{"formula": "trigonal Gd4O2Se3F2", "sg": "P-3m1", "xc": "ML-r2SCAN shifted to the HSE06 gap", "efficiency of an ideal solar cell 0.5 μm thick by direct absorption [%]": 3}
{"formula": "Sn4SiSe6", "sg": "Cc", "xc": "ML-r2SCAN+rVV10 shifted to the HSE06 gap", "efficiency of an ideal solar cell 0.5 μm thick by direct absorption [%]": 27}
{"formula": "Rb2LiAlP2", "sg": "Ibam", "xc": "ML-r2SCAN+rVV10 shifted to the HSE06 gap", "efficiency of an ideal solar cell 0.5 μm thick by direct absorption [%]": 7}
{"formula": "monoclinic Si18H14ClNO3", "sg": "P21", "xc": "ML-r2SCAN+rVV10 shifted to the HSE06 gap", "efficiency of an ideal solar cell 0.5 μm thick by direct absorption [%]": 7}
{"formula": "trigonal LiPdRhF6", "sg": "P-31c", "xc": "ML-r2SCAN shifted to the HSE06 gap", "efficiency of an ideal solar cell 0.5 μm thick by direct absorption [%]": 2}
{"formula": "monoclinic TlAgUCl5", "sg": "C2/c", "xc": "ML-r2SCAN+U shifted to the HSE06 gap", "efficiency of an ideal solar cell 0.5 μm thick by direct absorption [%]": 5}
{"formula": "monoclinic HfMoO4", "sg": "C2/m", "xc": "ML-r2SCAN+U shifted to the HSE06 gap", "efficiency of an ideal solar cell 0.5 μm thick by direct absorption [%]": 21}
{"formula": "triclinic Na6CrTc3Cl18F2", "sg": "P-1", "xc": "ML-r2SCAN+U shifted to the HSE06 gap", "efficiency of an ideal solar cell 0.5 μm thick by direct absorption [%]": 11}
{"formula": "hexagonal V2Ni2Bi3AsO14", "sg": "P63/mmc", "xc": "ML-r2SCAN shifted to the HSE06 gap", "efficiency of an ideal solar cell 0.5 μm thick by direct absorption [%]": 1}
{"formula": "monoclinic CsPBr2", "sg": "C2", "xc": "ML-r2SCAN+rVV10 shifted to the HSE06 gap", "efficiency of an ideal solar cell 0.5 μm thick by direct absorption [%]": 2}
{"formula": "tetragonal Na5AlH4I2F2", "sg": "I-42m", "xc": "ML-r2SCAN shifted to the HSE06 gap", "efficiency of an ideal solar cell 0.5 μm thick by direct absorption [%]": 0}
{"formula": "orthorhombic Cs2SiTe4", "sg": "Pnma", "xc": "ML-r2SCAN+rVV10 shifted to the HSE06 gap", "efficiency of an ideal solar cell 0.5 μm thick by direct absorption [%]": 25}
{"formula": "triclinic Ge24H14O4", "sg": "P-1", "xc": "ML-r2SCAN+rVV10 shifted to the HSE06 gap", "efficiency of an ideal solar cell 0.5 μm thick by direct absorption [%]": 22}
{"formula": "monoclinic LiBaUN3", "sg": "P21/m", "xc": "ML-r2SCAN shifted to the HSE06 gap", "efficiency of an ideal solar cell 0.5 μm thick by direct absorption [%]": 12}
{"formula": "triclinic RaCaCuWO6", "sg": "P-1", "xc": "ML-r2SCAN shifted to the HSE06 gap", "efficiency of an ideal solar cell 0.5 μm thick by direct absorption [%]": 1}
{"formula": "tetragonal CaK5F8", "sg": "I-4", "xc": "ML-r2SCAN shifted to the HSE06 gap", "efficiency of an ideal solar cell 0.5 μm thick by direct absorption [%]": 6}
{"formula": "K4Ra4Ni3F18", "sg": "C222", "xc": "ML-r2SCAN+U shifted to the HSE06 gap", "efficiency of an ideal solar cell 0.5 μm thick by direct absorption [%]": 0}
{"formula": "monoclinic Li4NiRuF6", "sg": "C2", "xc": "ML-r2SCAN+U shifted to the HSE06 gap", "efficiency of an ideal solar cell 0.5 μm thick by direct absorption [%]": 6}
{"formula": "triclinic SnTa2F12", "sg": "P-1", "xc": "ML-r2SCAN+rVV10 shifted to the HSE06 gap", "efficiency of an ideal solar cell 0.5 μm thick by direct absorption [%]": 0}
{"formula": "monoclinic Co2(AsO4)Cl", "sg": "P21/m", "xc": "ML-r2SCAN+U shifted to the HSE06 gap", "efficiency of an ideal solar cell 0.5 μm thick by direct absorption [%]": 0}
{"formula": "triclinic NaHfSb2Mo2S14", "sg": "P-1", "xc": "ML-r2SCAN+rVV10 shifted to the HSE06 gap", "efficiency of an ideal solar cell 0.5 μm thick by direct absorption [%]": 21}
{"formula": "Mg3Zr2Be9O16", "sg": "Cm", "xc": "ML-r2SCAN shifted to the HSE06 gap", "efficiency of an ideal solar cell 0.5 μm thick by direct absorption [%]": 0}
{"formula": "monoclinic C5H14N2O7Sn2V", "sg": "P21", "xc": "ML-r2SCAN+rVV10 shifted to the HSE06 gap", "efficiency of an ideal solar cell 0.5 μm thick by direct absorption [%]": 0}
{"formula": "hexagonal K2MgPF9", "sg": "P63", "xc": "ML-r2SCAN shifted to the HSE06 gap", "efficiency of an ideal solar cell 0.5 μm thick by direct absorption [%]": 0}
{"formula": "triclinic CoCr4O12", "sg": "P-1", "xc": "ML-r2SCAN+U shifted to the HSE06 gap", "efficiency of an ideal solar cell 0.5 μm thick by direct absorption [%]": 13}
{"formula": "monoclinic Cu2InBSe2S2", "sg": "C2", "xc": "ML-r2SCAN shifted to the HSE06 gap", "efficiency of an ideal solar cell 0.5 μm thick by direct absorption [%]": 23}
{"formula": "orthorhombic SrFeSi2O6", "sg": "Pbca", "xc": "ML-r2SCAN+U shifted to the HSE06 gap", "efficiency of an ideal solar cell 0.5 μm thick by direct absorption [%]": 0}
{"formula": "Li4Al20O31", "sg": "R3", "xc": "ML-r2SCAN shifted to the HSE06 gap", "efficiency of an ideal solar cell 0.5 μm thick by direct absorption [%]": 0}
{"formula": "tetragonal Rb3Tl3In6Se8S4", "sg": "I422", "xc": "ML-r2SCAN+rVV10 shifted to the HSE06 gap", "efficiency of an ideal solar cell 0.5 μm thick by direct absorption [%]": 8}
{"formula": "triclinic Cu2TeSeS6", "sg": "P-1", "xc": "ML-r2SCAN shifted to the HSE06 gap", "efficiency of an ideal solar cell 0.5 μm thick by direct absorption [%]": 26}
{"formula": "monoclinic ZrI2Cl2", "sg": "P2/c", "xc": "ML-r2SCAN+rVV10 shifted to the HSE06 gap", "efficiency of an ideal solar cell 0.5 μm thick by direct absorption [%]": 5}
{"formula": "monoclinic K2Te2MoO10", "sg": "P21/c", "xc": "ML-r2SCAN shifted to the HSE06 gap", "efficiency of an ideal solar cell 0.5 μm thick by direct absorption [%]": 0}